# ML estimates (not first-principles results)

| Crystal | Symmetry | Method | CBM effective mass [mₑ] |
|---|---|---|---|
| Rb2Cs2GeO3 | P-1 | ML-r²SCAN | 1.0 |
| H23C33SBrN4 | P1 | ML-r2SCAN+rVV10 | 6 |
| strontium hexafluorosilicate | R-3m | ML-r²SCAN | 0.5 |
| Ag5Cs15Te4Se6 | Cmce | ML-r2SCAN+rVV10 | 0.5 |
| InY3S6 | Cmc21 | ML-r2SCAN+rVV10 | 1.0 |
| lanthanum fluoride | P63cm | ML-r²SCAN | 43 |
| HfNa2Si2O7 | P-1 | ML-r²SCAN | 0.5 |
| Na3HgH2RuCl12 | P-1 | ML-r2SCAN+rVV10 | 17 |
| CrAlSc2S6 | R3 | ML-r²SCAN | 1.7 |
| PuThCl5 | P21/m | ML-r2SCAN+rVV10 | 9 |
| Li4BaAs2 | R-3m | ML-r²SCAN | 0.5 |
| UTe4Br5 | P42mc | ML-r2SCAN+rVV10 | 6 |